Machine-learning estimates, not calculations

monoclinic HfO2, Cu_i-Cu_i complex
functional: ML-HSE06
binding energy (positive if they attract) (Cu_i(-1) + Cu_i(+1) → Cu_i–Cu_i(0)): 1.02 eV